glassy barium-silver-selenium (50 at.% Ba, 13 at.% Ag and 37 at.% Se) by ML-r²SCAN with HSE06's shift (remark: a learned potential made the glass; this method failed a lab check) => predicted optical gap E$_{opt}$ from Tauc extrapolation 2.1 eV
a-HfSiO$_{4}$ with an Ir overlayer by ML-r²SCAN (remark: a learned potential made the glass; this method failed a lab check) => gate electrode EWF 5.1 eV